Estimates, from a fitted model

compound | ML-estimated transverse sound speed [m/s]
BaCoSi (F-43m, cubic): 2000
Cr₂Rb₁₄P₈O: 1600
Cr₁.₆Ga₀.₄Se₃: 2400
Sr(HS)₂: 2100
Zn₁.₃Mg₀.₇Si₀.₇₉Sn₀.₂Sb₀.₀₁ (Fm-3m, cubic): 3200
NiSbGe: 2700
Ti3AlCSi: 5213
Mn₀.₉₄Co₀.₀₆B₁.₉₇: 5310
Tb₄NiO₇: 3100
Pt₃O: 1900
LuNi₀.₉Co₀.₁As: 2500
LuS₂Si₂: 3100
La2Pb2S7: 2200
Bi₃Se: 1400
Ga₀.₀₆Cu₂Ge₀.₉₄Se₃: 2000
LuCo₀.₁Ni₀.₉Sb: 2600
NSi₂: 5445
GaSiSe₃: 2000
CCu₂: 2900
La₆MnTe₂: 1800
Nb₀.₈Mo₀.₂B₂: 5473
SrGd₂ZnS₅: 2600
ZnP: 3200
Y0.5Nd0.5SbPt (F-43m): 2400